{"formula": "Cu3Au(111) on ZrO2-ended BaZrO3(001) (cubic perovskite structure)", "xc": "ML-r2SCAN+rVV10 with HSE06 band edges", "n-type barrier height [eV]": 1.9}
{"formula": "titanium aluminide (101) coating on rutile-type germanium dioxide (110)", "xc": "ML-r2SCAN+rVV10 with HSE06 band edges", "n-type barrier height [eV]": 0.5}
{"formula": "copper(001) coating on beryllium oxide (10−10)", "xc": "ML-r2SCAN+rVV10 with HSE06 band edges", "n-type barrier height [eV]": 5.2}
{"formula": "tin(100) coating on Al2SiO5(001)", "xc": "ML-r2SCAN+rVV10 with HSE06 band edges", "n-type barrier height [eV]": 3.5}
{"formula": "aluminum(111) coating on diamond-type carbon(111)", "xc": "ML-r2SCAN+rVV10 with HSE06 band edges", "n-type barrier height [eV]": 3.9}
{"formula": "lead(001) coating on barium tungstate (001)", "xc": "ML-r2SCAN+rVV10 with HSE06 band edges", "n-type barrier height [eV]": 2.1}
{"formula": "palladium(001) coating on polar orthorhombic hafnia-type hafnium oxide (210)", "xc": "ML-r2SCAN+rVV10 with HSE06 band edges", "n-type barrier height [eV]": 3.3}
{"formula": "V(110) on BN(0001) (layered boron nitride structure)", "xc": "ML-r2SCAN+rVV10 with HSE06 band edges", "n-type barrier height [eV]": 2.7}